Machine-learning estimates for materials that may not exist

Calculations on a film of Pd3B on AlAs(001) with ML-r²SCAN yield an interface energy of 0.39 J/m².

With ML-r²SCAN, we obtain for a film of Ta3B4 on InAlAs2(001) an interface energy of 1.73 J/m².